Estimates only: a machine-learned model predicted what each named method would give, and no value below is a calculation or measurement. Some random noise has been added.

The short answer is that the ML-r2SCAN relaxed separation energy per unit area for corundum-type Al2O3(0001) covered first with 7.7e14 atoms/cm² of N and then with In(101) (remark: not checked against measurements) is 1.50 J/m².
The ML-r2SCAN+rVV10 result for the work of separation of baddeleyite-type HfO2(111) coated with Pd(111), with N at an areal density of 4.1 nm^-2 at the boundary (remark: this method failed a lab check: a work of adhesion's change between two substrates) is about 0.94 J/m².
Property: work of separation; system: monoclinic tungsten trioxide-type WO3(010) coated with Rh(111), with H at a coverage of 0.47 ML at the boundary (remark: this method failed a lab check: a work of adhesion's change between two substrates); ML-r2SCAN+rVV10 value: 0.7 J/m2.
The predicted relaxed interfacial work of separation for Pt(111) on wolframite-type InTaO4(-111) with 0.80 ML of P where the two meet (remark: this method failed a lab check: a work of adhesion's change between two substrates), using ML-r2SCAN+rVV10, is about 0.60 J/m2.
The work of separation after relaxation obtained with ML-r2SCAN+rVV10 for an interface holding 0.75 ML of P between NiAl(110) and N-ended Ta2N(-12-11) (ε-Fe2N structure) (remark: this method has passed no lab check, and failed one on pairs that react) is about 2.03 J/m².
What does ML-r2SCAN give for the interfacial work of separation (both surfaces relaxed, impurity retained by the one that binds it more strongly) of Au(001) in contact with rock salt-type NaCl(001) across an interface containing C at a dose of 6.5e14 cm^-2 (remark: not checked against measurements)? 0.00 J/m2.
Our ML-r2SCAN estimate of the relaxed interfacial work of separation for the Zn(0001)/C-ended WC(0001) (tungsten carbide structure) boundary decorated with 9.8 atoms/nm² of F (remark: not checked against measurements) is 2.9 J/m2.
Our ML-r2SCAN+rVV10 estimate of the relaxed work of adhesion for the Mo(110)/Ti-ended PbTiO3(100) (tetragonal perovskite structure) boundary decorated with 0.67 ML of C (remark: this method failed a lab check: a work of adhesion's change between two substrates) is 0.8 J/m².
With ML-r2SCAN+rVV10, the work of separation after relaxation for wurtzite-type BeO(11-20) coated with Os(0001), with 0.83 ML of Cl at the boundary (remark: this method failed a lab check: a work of adhesion's change between two substrates) is about 0.6 J/m2.
Based on ML-r2SCAN+rVV10, the impurity-modified work of separation for HfO2(111) (baddeleyite structure) coated with Hf(0001), with 4.1e14 H atoms per square centimetre at the boundary (remark: this method failed a lab check: a work of adhesion's change between two substrates) is estimated at 1.9 J/m2.
Checked the ML-r2SCAN+rVV10 relaxed work of separation (cost per unit area of detaching the film, with the impurity on the more favourable face) for B-type pentoxide-type Ta2O5(110) coated with Ir(001), with C at an areal density of 12.3 nm^-2 at the boundary (remark: this method failed a lab check: a work of adhesion's change between two substrates) and got 1.2 J/m2.
With the ML-r2SCAN+rVV10 functional, the work of separation for the Mg(0001)-on-TiN(001) (rock salt structure) interface carrying 12.2 atoms of Mn per square nanometre (remark: this method has passed no lab check, and failed one on pairs that react) works out to 2.73 J/m².
The ML-r2SCAN+rVV10 value of the relaxed interfacial work of separation for the Ru(0001)/zircon-type YVO4(100) boundary decorated with Cl at 0.43 monolayer coverage (remark: this method failed a lab check: a work of adhesion's change between two substrates) is 0.5 J/m2.
With exchange and correlation described by ML-r2SCAN, the relaxed work of separation for the interface between Sn(100) and Ta2O5(100) (B-type pentoxide structure) containing 1.1e15 N atoms per square centimetre (remark: not checked against measurements) is 0.4 J/m².
At the ML-r2SCAN+rVV10 level, the relaxed interfacial work of separation for a film of Al(111) on fluorite-type SrF2(110) with Cl at an areal density of 2.8 nm^-2 at the interface (remark: this method failed a lab check: a work of adhesion's change between two substrates) is 0.51 J/m2.
If you need the impurity-modified work of separation for an overlayer of Cu(111) on tetragonal zirconia-type ZrO2(101) with H at 6.6 atoms per nm² at the buried interface (remark: this method failed a lab check: a work of adhesion's change between two substrates), ML-r2SCAN+rVV10 gives 0.98 J/m2.
